# Predictions of a model fitted to DFT for materials that may not exist (not simulated directly)

ML-r2SCAN predicts that Pt2In [No. 63] has an optical absorption per unit volume of a small spherical particle in water between 400 and 700 nm of 16.3 μm²/μm³.
ML-r2SCAN gives Nb2IrTe4 [No. 12] a bulk modulus under hydrostatic loading of 84 GPa.
ML-r²SCAN shifted to the HSE06 gap gives Cs6PdGe2S8 [P-1] a photon energy at which the direct absorption coefficient reaches 1 μm⁻¹ of 3.33 eV.
ML-r2SCAN gives VO2Ir [No. 139] an imaginary dielectric function ε2 (interband only) at 3 eV of 9.3.